Estimates, from a fitted model

# ML-estimated energy gap [eV]
Cs0.7K0.3AgCl2 is 3.9
Cu2CdEuSe4 [I-42m] is 1.3
Cs3CuTeSe8.8O0.2 is 1.4
Mg2CsB3O7 is 7.0
Mg0.8Co0.2Cl2 is 4.2
In2S2.25Se0.75 is 2.0
Dy(AlS2)3 is 2.9
CaSc0.2Cd1.8As2 is 0.9